To the reader: each result here is what a machine-learned model estimates the named functional would give, not a calculation or measurement. Some random noise has been added.

Property: association energy (energy released on pairing, with all species neutral); system: one Y atom in place of a host Ga atom and one Pt atom in an interstitial position on neighbouring sites in In0.5Ga0.5As, with In and Ga in alternate (001) planes (the real alloy is mostly random); ML-HSE06 value: about 0.6 eV.
The binding energy that ML-HSE06 assigns to a single Ni atom replacing Si and one Ba atom in place of a host Si atom side by side in Si (remark: all defects neutral) is 1.8 eV.
Question: For the NiAl(110)/BeAl2O4(100) (olivine structure) junction incorporating 3.1 atoms/nm² of Cr (remark: this method failed a lab check: a work of adhesion's change between two substrates), what is the work of adhesion (energy per area to part the interface into relaxed surfaces, leaving the impurity where the energy is lower) in ML-r2SCAN+rVV10? Answer: about 2.14 J/m2.
Note on the Cu(001)/polar orthorhombic hafnia-type HfO2(110) stack with Ti at 0.42 monolayer coverage between the layers (remark: this method failed a lab check: a work of adhesion's change between two substrates): separation energy per unit area (after relaxation, impurity kept on the side that minimizes the energy) with ML-r2SCAN+rVV10 is 3.02 J/m2.
Method: ML-HSE06; property: pair binding energy; structure: one H atom in place of a host O atom adjacent to O at an interstitial site in HfZrO4 (remark: all defects neutral); value: 3.66 eV.
The value we adopt for the ML-r2SCAN work of separation of TaN-ended TaN(11-21) (ε-TaN structure) coated with Re(0001), with 6.7 atoms of C per square nanometre at the boundary (remark: not checked against measurements) is about 3.2 J/m2.
Entry for a pair of adjacent defects in LaAlO3 (R-3c) comprising the Mo interstitial and substitutional C on the O site (remark: all defects neutral): ML-HSE06 binding energy = 5.69 eV.
Our ML-r2SCAN estimate of the segregation energy per dopant atom for N on a host lattice site at the interface of Si(001) with an overlayer of Cr (remark: an idealized interface) is -1.8 eV.
Within ML-r2SCAN+rVV10, the relaxed interfacial work of separation for an interface holding 1.1e15 S atoms per square centimetre between Au(111) and baddeleyite-type ZrO2(001) (remark: this method failed a lab check: a work of adhesion's change between two substrates) comes to 0.4 J/m².
For a system consisting of the first-neighbour pair formed by Ba at a site normally held by Al and one Se atom in place of a host O atom in Al2O3 (C2/m), the ML-HSE06 defect binding energy (pair and separate parts all uncharged, positive means bound) is 0.0 eV.
The ML-HSE06 binding energy (cost of moving the two defects far apart, all species neutral) for a complex of one O atom in an interstitial position and an interstitial Zr atom at nearest-neighbour separation in silicon is about 0.58 eV.
Applied to a film of Cd(0001) on M′-fergusonite-type YTaO4(-111) with B at 1/2 monolayer coverage at the interface (remark: this method failed a lab check: a work of adhesion's change between two substrates), ML-r2SCAN+rVV10 gives the interfacial work of separation (both surfaces relaxed, impurity retained by the one that binds it more strongly) as 0.9 J/m².
For LiNbO3(11-20) (lithium niobate structure) coated with Rh(111), with B at a coverage of 0.16 ML at the boundary (remark: this method failed a lab check: a work of adhesion's change between two substrates), the ML-r2SCAN+rVV10 impurity-modified work of separation is about 1.2 J/m2.
The ML-r2SCAN prediction for the relaxed interfacial work of separation of an interface holding 13.0 atoms of H per square nanometre between Ir(111) and rutile-type TiO2(101) (remark: not checked against measurements) is 0.12 J/m².
Here the work of adhesion (energy per area to part the interface into relaxed surfaces, leaving the impurity where the energy is lower) for the Cr(110)/scheelite-type PbWO4(101) junction incorporating 2.8e14 atoms/cm² of N (remark: this method failed a lab check: a work of adhesion's change between two substrates) is given by ML-r2SCAN+rVV10 as 0.9 J/m2.
